ML-r²SCAN predicts that half-Heusler IrSnTa (temperature: 300) has a lattice contribution to the thermal conductivity at 300 K (directional average, single isotope per element, r2SCAN + BTE) of 22.8 W m-1 K-1.

ML-r²SCAN gives the (010) surface of orthorhombic As₅La₂Ni₄Zr₃ [Pca2₁, No. 29] a work function of 3.68 eV.